crystal  symmetry  system  theory  IP [eV]
GaAgS2  I-42d, No. 122  (110)-oriented surface, from the bulk band edges  ML-r²SCAN+rVV10  6.07
Ti2Cu3LiO6  P6_3/mcm, No. 193  (11-20)-oriented surface, from the bulk band edges  ML-r²SCAN+rVV10  4.96